Machine-learning estimates for materials that may not exist (not simulated directly):

Compound, Theory, Remark, Result
a-SnO2-GeO2-ZnO-Al2O3 (molar ratio 63.3:27.6:7.1:2), ML-r2SCAN+rVV10, a learned potential made the glass, elastic modulus 110 GPa
SiGe (110)/gadolinium orthogallate (100) heterojunction, ML-r2SCAN+rVV10 with HSE06 band edges, 4f levels left out, VBM of SiGe relative to GdGaO3 4.41 eV